Surrogate-model predictions (not first-principles results)

an ML model of a dielectric-dependent hybrid + spin-orbit coupling gives KNbO3/BaxSr1−xTiO3 (x = 0.5), pseudomorphic on K0.5Na0.5NbO3(001) (remark: this method failed a lab check) an electron barrier from KNbO3 into Ba0.5Sr0.5TiO3 of 0.58 eV. an ML model of a dielectric-dependent hybrid + spin-orbit coupling predicts that SrSn0.25Ti0.75O3/BaTiO3 on SrTiO3(001) (remark: this method failed a lab check) has an electron barrier from SrSn0.25Ti0.75O3 into BaTiO3 of -0.19 eV. an ML model of a dielectric-dependent hybrid + spin-orbit coupling gives β-AlxIn1−xGaO3 (x = 0.75)/β-(AlxGa1−x)2O3 (x = 0.75), pseudomorphic on β-Al1.25In0.5Ga0.25O3(−201) (remark: this method failed a lab check) an electron barrier from β-Al0.75In0.25GaO3 into β-Al1.5Ga0.5O3 of 0.63 eV. an ML model of a dielectric-dependent hybrid + spin-orbit coupling gives La0.5Bi0.5Ga0.5Sc0.5O3/CaHfO3, pseudomorphic on LaScO3(001) (remark: this method failed a lab check) an electron barrier from La0.5Bi0.5Ga0.5Sc0.5O3 into CaHfO3 of 1.73 eV. an ML model of a dielectric-dependent hybrid + spin-orbit coupling predicts that β-Ga2O3/β-AlIn0.25Ga0.75O3 on β-Al1.5Ga0.5O3(001) (remark: this method failed a lab check) has an electron barrier from β-Ga2O3 into β-AlIn0.25Ga0.75O3 of 0.53 eV. an ML model of a dielectric-dependent hybrid + spin-orbit coupling predicts that β-AlxIn1−xGaO3 (x = 0.75)/β-Al1.25In0.25Ga0.5O3, pseudomorphic on β-Ga2O3(010) (remark: this method failed a lab check) has an electron barrier from β-Al0.75In0.25GaO3 into β-Al1.25In0.25Ga0.5O3 of 0.23 eV. an ML model of a dielectric-dependent hybrid + spin-orbit coupling gives β-Ga2O3/β-(AlxGa1−x)2O3 (x = 0.75), pseudomorphic on β-Ga2O3(010) (remark: this method failed a lab check) an electron barrier from β-Ga2O3 into β-Al1.5Ga0.5O3 of 1.46 eV. an ML model of a dielectric-dependent hybrid + spin-orbit coupling predicts that SrSnxGe1−xO3 (x = 0.5)/BiAlO3, pseudomorphic on SrTiO3(001) (remark: this method failed a lab check) has an electron barrier from SrSn0.5Ge0.5O3 into BiAlO3 of 0.13 eV. an ML model of a dielectric-dependent hybrid + spin-orbit coupling predicts that β-Ga2O3/β-Al1.25In0.5Ga0.25O3, pseudomorphic on β-In0.25Ga1.75O3(−201) (remark: this method failed a lab check) has an electron barrier from β-Ga2O3 into β-Al1.25In0.5Ga0.25O3 of 0.73 eV. an ML model of a dielectric-dependent hybrid + spin-orbit coupling predicts that Ba0.5Pb0.5Zr0.5Sn0.5O3/PbTiO3, pseudomorphic on SrZr0.5Ti0.5O3(001) (remark: this method failed a lab check) has an electron barrier from Ba0.5Pb0.5Zr0.5Sn0.5O3 into PbTiO3 of -1.30 eV. an ML model of a dielectric-dependent hybrid + spin-orbit coupling predicts that SrHfxTi1−xO3 (x = 0.5)/AgNbxSb1−xO3 (x = 0.75), pseudomorphic on PbTiO3(001) (remark: this method failed a lab check) has an electron barrier from SrHf0.5Ti0.5O3 into AgNb0.75Sb0.25O3 of -1.49 eV. an ML model of a dielectric-dependent hybrid + spin-orbit coupling gives β-Al0.25In0.25Ga1.5O3/β-AlxIn1−xGaO3 (x = 0.5), pseudomorphic on β-AlIn0.25Ga0.75O3(−201) (remark: this method failed a lab check) an electron barrier from β-Al0.25In0.25Ga1.5O3 into β-Al0.5In0.5GaO3 of -0.01 eV. an ML model of a dielectric-dependent hybrid + spin-orbit coupling gives KxAg1−xTaO3 (x = 0.5)/AgNbO3, pseudomorphic on AgNbO3(001) (remark: this method failed a lab check) an electron barrier from K0.5Ag0.5TaO3 into AgNbO3 of -0.71 eV. an ML model of a dielectric-dependent hybrid + spin-orbit coupling predicts that CaSnO3/SrxPb1−xTiO3 (x = 0.5), pseudomorphic on K0.5Na0.5Ta0.75Nb0.25O3(001) (remark: this method failed a lab check) has an electron barrier from CaSnO3 into Sr0.5Pb0.5TiO3 of -0.56 eV. an ML model of a dielectric-dependent hybrid + spin-orbit coupling predicts that LaxY1−xScO3 (x = 0.5)/BaxSr1−xTiO3 (x = 0.5), pseudomorphic on LSAT(001) (remark: this method failed a lab check) has an electron barrier from La0.5Y0.5ScO3 into Ba0.5Sr0.5TiO3 of -2.85 eV. an ML model of a dielectric-dependent hybrid + spin-orbit coupling gives YAlxIn1−xO3 (x = 0.25)/BaTiO3, pseudomorphic on LSAT(001) (remark: this method failed a lab check) an electron barrier from YAl0.25In0.75O3 into BaTiO3 of -2.05 eV. an ML model of a dielectric-dependent hybrid + spin-orbit coupling gives β-Al1.25In0.25Ga0.5O3/β-(AlxGa1−x)2O3 (x = 0.75), pseudomorphic on β-Ga2O3(010) (remark: this method failed a lab check) an electron barrier from β-Al1.25In0.25Ga0.5O3 into β-Al1.5Ga0.5O3 of 0.72 eV. an ML model of a dielectric-dependent hybrid + spin-orbit coupling gives Na0.5Ag0.5TaO3/AgNbO3 on K0.5Ag0.5TaO3(001) (remark: this method failed a lab check) an electron barrier from Na0.5Ag0.5TaO3 into AgNbO3 of -0.88 eV. an ML model of a dielectric-dependent hybrid + spin-orbit coupling gives LaGaO3/PbHfO3, pseudomorphic on LaLuO3(001) (remark: this method failed a lab check) an electron barrier from LaGaO3 into PbHfO3 of -0.93 eV. an ML model of a dielectric-dependent hybrid + spin-orbit coupling predicts that KNbO3/LaAlxIn1−xO3 (x = 0.5), pseudomorphic on GdScO3(001) (remark: this method failed a lab check) has an electron barrier from KNbO3 into LaAl0.5In0.5O3 of 3.26 eV. an ML model of a dielectric-dependent hybrid + spin-orbit coupling predicts that KNbO3/Y0.5Bi0.5Ga0.75Lu0.25O3, pseudomorphic on Ba0.5Pb0.5TiO3(001) (remark: this method failed a lab check) has an electron barrier from KNbO3 into Y0.5Bi0.5Ga0.75Lu0.25O3 of 2.15 eV. an ML model of a dielectric-dependent hybrid + spin-orbit coupling predicts that β-(InxGa1−x)2O3 (x = 0.125)/β-(AlxGa1−x)2O3 (x = 0.75), pseudomorphic on β-Al0.25In0.25Ga1.5O3(010) (remark: this method failed a lab check) has an electron barrier from β-In0.25Ga1.75O3 into β-Al1.5Ga0.5O3 of 1.62 eV. an ML model of a dielectric-dependent hybrid + spin-orbit coupling predicts that K0.5Ag0.5NbO3/KNbO3 on LaAl0.75Sc0.25O3(001) (remark: this method failed a lab check) has an electron barrier from K0.5Ag0.5NbO3 into KNbO3 of -0.08 eV. an ML model of a dielectric-dependent hybrid + spin-orbit coupling gives K0.5Ag0.5NbO3/PbTi0.5Ge0.5O3 on BaHf0.25Ti0.75O3(001) (remark: this method failed a lab check) an electron barrier from K0.5Ag0.5NbO3 into PbTi0.5Ge0.5O3 of 0.95 eV. an ML model of a dielectric-dependent hybrid + spin-orbit coupling gives β-(AlxGa1−x)2O3 (x = 0.625)/β-Al0.75In0.5Ga0.75O3, pseudomorphic on β-Al1.5Ga0.5O3(−201) (remark: this method failed a lab check) an electron barrier from β-Al1.25Ga0.75O3 into β-Al0.75In0.5Ga0.75O3 of -1.10 eV. an ML model of a dielectric-dependent hybrid + spin-orbit coupling gives β-(AlxIn1−x)2O3 (x = 0.75)/β-(AlxGa1−x)2O3 (x = 0.375), pseudomorphic on β-Al0.25In0.25Ga1.5O3(010) (remark: this method failed a lab check) an electron barrier from β-Al1.5In0.5O3 into β-Al0.75Ga1.25O3 of -0.08 eV. an ML model of a dielectric-dependent hybrid + spin-orbit coupling predicts that β-AlInxGa1−xO3 (x = 0.25)/β-Al1.5In0.25Ga0.25O3, pseudomorphic on β-Al1.5Ga0.5O3(001) (remark: this method failed a lab check) has an electron barrier from β-AlIn0.25Ga0.75O3 into β-Al1.5In0.25Ga0.25O3 of 0.38 eV. an ML model of a dielectric-dependent hybrid + spin-orbit coupling gives LaScO3/La0.5Y0.5Al0.5Lu0.5O3, pseudomorphic on SrTiO3(001) (remark: this method failed a lab check) an electron barrier from LaScO3 into La0.5Y0.5Al0.5Lu0.5O3 of 0.73 eV. an ML model of a dielectric-dependent hybrid + spin-orbit coupling gives β-Al0.25In0.25Ga1.5O3/β-AlInxGa1−xO3 (x = 0.25), pseudomorphic on β-Al0.5In0.25Ga1.25O3(001) (remark: this method failed a lab check) an electron barrier from β-Al0.25In0.25Ga1.5O3 into β-AlIn0.25Ga0.75O3 of 0.51 eV. an ML model of a dielectric-dependent hybrid + spin-orbit coupling gives SrGeO3/NaNbO3, pseudomorphic on LSAT(001) (remark: this method failed a lab check) an electron barrier from SrGeO3 into NaNbO3 of 0.88 eV. an ML model of a dielectric-dependent hybrid + spin-orbit coupling predicts that β-Ga2O3/β-Al0.5In0.5GaO3 on β-Ga2O3(−201) (remark: this method failed a lab check) has an electron barrier from β-Ga2O3 into β-Al0.5In0.5GaO3 of 0.11 eV. an ML model of a dielectric-dependent hybrid + spin-orbit coupling gives β-(AlxGa1−x)2O3 (x = 0.75)/β-Al0.75In0.5Ga0.75O3, pseudomorphic on β-Ga2O3(−201) (remark: this method failed a lab check) an electron barrier from β-Al1.5Ga0.5O3 into β-Al0.75In0.5Ga0.75O3 of -1.02 eV.